crystal; symmetry; functional; interband ε2 (1.25 eV)
intermetallic MgZnGa₂Sn; Pmmn, no. 59; ML-r2SCAN; 63
ordered Nb₀.₈Ta₀.₂W; P4/mmm, no. 123; ML-r2SCAN; 23
Au3Mg2Ge; Cmcm; ML-r2SCAN; 37
cobalt chromium telluride CoCrTe₆; R3̄, no. 148; ML-r2SCAN; 31
intermetallic GdPd₆Sn; Fm3̄m, no. 225; ML-r2SCAN; 34
La2Au3TlSi4; Pmc21; ML-r2SCAN; 29
intermetallic La₂Ag₄Zn₅; Fmmm, no. 69; ML-r2SCAN; 30
intermetallic Sc₄IrPt₃; P4/mmm, no. 123; ML-r2SCAN; 13
yttrium zinc tin carbide Y₂ZnSnC; P4/mmm, no. 123; ML-r2SCAN; 22
intermetallic Sc₃Al₈In₇Fe₂; P3m1, no. 156; ML-r2SCAN; 45
BaCaMg₁₂AlTeAu; P1, no. 1; ML-r2SCAN; 39
actinium tantalum sulfide AcTa₂S₄; Cmcm, no. 63; ML-r2SCAN; 5.6
AlFeAg4Pd10; R-3m; ML-r2SCAN; 34
niobium titanium aluminum nitride NbTi₂AlN; P4/mmm, no. 123; ML-r2SCAN; 23
intermetallic Pd₆CuBi₂; C2/m, no. 12; ML-r2SCAN; 29
intermetallic CaY₂Cu; P4/mmm, no. 123; ML-r2SCAN; 24
yttrium thulium selenide Y₆TmSe₈; Fm3̄m, no. 225; ML-r2SCAN+rVV10; 2.2
Ta₄GeC₂As; P6̄m2, no. 187; ML-r2SCAN; 34
Pd₄AsSe₇; P2₁, no. 4; ML-r2SCAN+rVV10; 21
intermetallic Sc₆MnRu₅; Immm, no. 71; ML-r2SCAN; 17
intermetallic Nd₂Fe₁₂Co₃Ir₇; P1, no. 1; ML-r2SCAN; 35
intermetallic MoRh₅Mg₄; P4/mmm, no. 123; ML-r2SCAN; 24
ScVZn2CrSi7Pt8; F-43m; ML-r2SCAN; 21
intermetallic Np₂Pt₂Bi; P4/mbm, no. 127; ML-r2SCAN; 33